* RbMg₂Cr₂In₂O₁₂ (space group Pbcm): ML-DFT-HSE06 predicted VBM–CBM gap 2.12 eV
* BeSiP₂ (space group Pmma): ML-HSE06+D3 optical dielectric constant 8.4
* Mo(110) in contact with BaO-terminated BaTiO₃(001): ML-r2SCAN+rVV10 with HSE06 band edges electron barrier height 0.58 eV
* rhombohedral NaHoS₂(101̄4)/cubic SrTe(100): ML-r2SCAN+rVV10 (remark: this method failed a lab check) W_sep 0.57 J/m²